B10 Fe3 Mn3 Si5 (P4mm)
functional: ML-r²SCAN
lattice vibrational free energy at 200 K: 79.7 meV atom⁻¹

F2 O9 Ra2 Ti4 (C2/m)
functional: ML-r²SCAN
lattice vibrational free energy at 200 K: 49.6 meV atom⁻¹

calcium iron scandium oxide Ca2FeScO6 (P2_1/c)
functional: ML-r²SCAN+U
lattice vibrational free energy at 200 K: 56.3 meV atom⁻¹

Ag1 B1 Se1 Te1 (Cc)
functional: ML-r²SCAN+rVV10
lattice vibrational free energy at 200 K: 11.7 meV atom⁻¹

manganese scandium tin oxide MnSc2SnO6 (Cmc2_1)
functional: ML-r²SCAN+U
lattice vibrational free energy at 200 K: 56.4 meV atom⁻¹

Ti2MnTeO6 (Fm-3m)
functional: ML-r²SCAN+U
lattice vibrational free energy at 200 K: 51.6 meV atom⁻¹

I1 Te1 Tl1 (P2_1/c)
functional: ML-r²SCAN+rVV10
lattice vibrational free energy at 200 K: -46.0 meV atom⁻¹

Ag2 Ba1 Ga1 Ge1 S5 (P1)
functional: ML-r²SCAN
lattice vibrational free energy at 200 K: 3.3 meV atom⁻¹

aluminum fluoride AlF3 (R-3c)
functional: ML-r²SCAN
lattice vibrational free energy at 200 K: 65.0 meV atom⁻¹

Ge1 O4 Se1 Sm2 (Pbcm)
functional: ML-r²SCAN
lattice vibrational free energy at 200 K: 42.1 meV atom⁻¹

indium bismuth oxide InBiO3 (P3m1)
functional: ML-r²SCAN
lattice vibrational free energy at 200 K: 35.0 meV atom⁻¹

Sr-Ca-Co-Mo compound SrCaCo3Mo (P-1)
functional: ML-r²SCAN
lattice vibrational free energy at 200 K: 4.4 meV atom⁻¹

Ca8MnPF20 (Cm)
functional: ML-r²SCAN+U
lattice vibrational free energy at 200 K: 38.0 meV atom⁻¹

CoRuAs (P-62m)
functional: ML-r²SCAN
lattice vibrational free energy at 200 K: 15.5 meV atom⁻¹

Sr7ZrSi6O21 (R-3)
functional: ML-r²SCAN
lattice vibrational free energy at 200 K: 64.9 meV atom⁻¹

iron zinc nitride Fe4ZnN (C2/c)
functional: ML-r²SCAN
lattice vibrational free energy at 200 K: 32.2 meV atom⁻¹

magnesium selenide Mg2Se (P-3m1)
functional: ML-r²SCAN+rVV10
lattice vibrational free energy at 200 K: 9.4 meV atom⁻¹

KLi4AsO5 (P-1)
functional: ML-r²SCAN
lattice vibrational free energy at 200 K: 65.9 meV atom⁻¹

Sc3AlC2 (P63/mmc)
functional: ML-r²SCAN
lattice vibrational free energy at 200 K: 47.8 meV atom⁻¹

cesium gadolinium cadmium selenide CsGdCdSe3 (Cmcm)
functional: ML-r²SCAN+rVV10
lattice vibrational free energy at 200 K: -17.8 meV atom⁻¹

As2 Ba1 Ni2 O8 (R-3)
functional: ML-r²SCAN+U
lattice vibrational free energy at 200 K: 58.3 meV atom⁻¹

Br1 N1 Pt1 (R-3m)
functional: ML-r²SCAN+rVV10
lattice vibrational free energy at 200 K: 42.0 meV atom⁻¹

CuGaS2 (I-42d)
functional: ML-r²SCAN
lattice vibrational free energy at 200 K: 20.9 meV atom⁻¹

Bi1 Cu1 O1 Se2 Sr1 (P2_1/m)
functional: ML-r²SCAN
lattice vibrational free energy at 200 K: -3.0 meV atom⁻¹

Sc2TlIn3Pd2 (P-6m2)
functional: ML-r²SCAN
lattice vibrational free energy at 200 K: -11.6 meV atom⁻¹

Cu1 F20 Sb2 Xe4 (I-4)
functional: ML-r²SCAN+rVV10
lattice vibrational free energy at 200 K: 22.8 meV atom⁻¹

La2 S3 Se2 Sn2 Te2 (Cmc2_1)
functional: ML-r²SCAN+rVV10
lattice vibrational free energy at 200 K: -4.9 meV atom⁻¹

ordered Zr0.5Ti0.5S2 (C2/m)
functional: ML-r²SCAN+rVV10
lattice vibrational free energy at 200 K: 23.8 meV atom⁻¹

NbGa5POF7 (Pnma)
functional: ML-r²SCAN+rVV10
lattice vibrational free energy at 200 K: 27.4 meV atom⁻¹

Cr6 Fe3 Mn1 O48 P12 (R-3m)
functional: ML-r²SCAN+U
lattice vibrational free energy at 200 K: 84.7 meV atom⁻¹

ordered Cs0.5Rb0.5AuBr4O12 (P2)
functional: ML-r²SCAN
lattice vibrational free energy at 200 K: 45.7 meV atom⁻¹

sodalite-type Mg4P6N12S
functional: ML-r²SCAN
lattice vibrational free energy at 200 K: 101.2 meV atom⁻¹